These calculated values have been blurred a little, so none is exact

| formula | case | functional | remark | result |
|---|---|---|---|---|
| θ-Al₂O₃ | Mg–vacancy pair moving on the Al sublattice, charge state -4 | approximate HSE06 | - | migration barrier height along [0 1 0] 3.03 eV |
| beta-Ga₂O₃ | (C_O + Li_Ga) complex | approximate HSE06 | C_O–Li_Ga(+4) has rearranged away from the named sites; C_O(+5) may not be converged | binding energy of the complex (Fermi level at the host's own trapped hole's level, > 0 is attractive) 5.86 eV |